formula & space group & theory & spacing of the two lowest CBs [eV] \\
\hline
KSr2F5 & Immm & ML-r²SCAN & 1.85 \\
Ca2PdH4 & Pnma & ML-r²SCAN & 0.02 \\